Surrogate-model predictions

crystal & functional & remark & work of separation W_sep [J/m^2] \\
\hline
L12 ScRh3(100)/cubic BN(100) & ML-r2SCAN+rVV10 & this method failed a lab check: work of separation & 3.47 \\
P4/mbm YB4(100) on I4/mmm NbGa3(101) & ML-r2SCAN+rVV10 & - & 2.41 \\
orthorhombic Zn2SnO4(001) [spinel (100)]/orthorhombic KAuO2(010) & ML-r2SCAN+rVV10 & - & 0.93 \\
bcc Cs(110)/fluorite-type PtIn2(111) & ML-r2SCAN+rVV10 & - & 0.76 \\
P63/mmc Hf(10-11) on P-4m2 AlGaAs2(001) [zincblende (100)] & ML-r2SCAN+rVV10 & this method failed a lab check: work of separation & 2.59 \\
P-3m1 ZrTe2(0001) on R-3m NaLuS2(0001) & ML-r2SCAN+rVV10 & this method failed a lab check: work of separation & 0.39 \\
antifluorite Rh2P(111)/cubic LaNi2(111) & ML-r2SCAN+rVV10 & - & 2.79 \\
Co(0001)/W2C(111) interface & ML-r2SCAN+rVV10 & this method has passed no lab check, and failed one on pairs that react & 3.89 \\
CuPd(110)/LaInO3(010) interface & ML-r2SCAN+rVV10 & this method failed a lab check: a work of adhesion's change between two substrates & 1.95 \\
Pb(001)/WB(110) interface & ML-r2SCAN+rVV10 & this method has passed no lab check, and failed one on pairs that react & 1.46 \\
hexagonal Ti(10-11)/cubic ZnS(100) & ML-r2SCAN+rVV10 & this method failed a lab check: work of separation & 3.22 \\
P63/mmc Ru(0001) on C2/m Pt3Si(110) & ML-r2SCAN+rVV10 & - & 4.6 \\
bcc Na(100)/cubic RuSi(100) & ML-r2SCAN+rVV10 & this method failed a lab check: work of separation & 1.46 \\
rhombohedral PdCoO2(0001)/orthorhombic In4Se3(010) & ML-r2SCAN+rVV10 & this method failed a lab check: work of separation & 1.48 \\
hexagonal Ti2GaC(10-10)/fcc Pd(100) & ML-r2SCAN+rVV10 & - & 3.4 \\
orthorhombic FeAl3Si2(001)/β′-TaRu(101) & ML-r2SCAN+rVV10 & - & 3.83 \\
TiSi2(111) (Fddd)/fcc Pb(100) & ML-r2SCAN+rVV10 & - & 1.13 \\
Al(001)/BeO(11−20) interface & ML-r2SCAN+rVV10 & this method failed a lab check: a work of adhesion's change between two substrates & 0.43 \\
orthorhombic NiGe(101)/fcc Au(110) & ML-r2SCAN+rVV10 & - & 2.36 \\
orthorhombic Pd7Se4(010)/tetragonal ZrH2(101) & ML-r2SCAN+rVV10 & - & 2.24 \\
Fd-3m ZrW2(110) on R-3m LiRhO2(0001) & ML-r2SCAN+rVV10 & this method failed a lab check: work of separation & 1.86 \\
tetragonal AgLaOS(001)/orthorhombic KO(111) & ML-r2SCAN+rVV10 & - & 0.85 \\
cubic TaN(100)/rock-salt PaAs(100) & ML-r2SCAN+rVV10 & - & 1.83 \\
Fm-3m Ag(111) on Cmce LaOS(110) & ML-r2SCAN+rVV10 & this method failed a lab check: work of separation & 0.76 \\
P-62m Pd2Ge(11-21) on P-3m1 Ta2C(01-11) & ML-r2SCAN+rVV10 & - & 3.31 \\
tetragonal HfH2(101)/tetragonal Y2BiO2(001) & ML-r2SCAN+rVV10 & - & 1.72 \\
monoclinic CoGe(001)/fcc Cu(100) & ML-r2SCAN+rVV10 & - & 2.88 \\
I4/m Ti5Se4(100) on R-3c AlF3(10-14) & ML-r2SCAN+rVV10 & this method failed a lab check: work of separation & 0.97 \\
orthorhombic YSi(111)/fcc Pt(111) & ML-r2SCAN+rVV10 & - & 4.1 \\
orthorhombic CoB(210)/tetragonal ZrAl3(001) & ML-r2SCAN+rVV10 & - & 3.91 \\
hexagonal Cd(0001)/α-Al(100) & ML-r2SCAN+rVV10 & - & 1.2 \\
Im-3m Fe(100) on F-43m LuNiSb(100) & ML-r2SCAN+rVV10 & this method failed a lab check: work of separation & 2.66 \\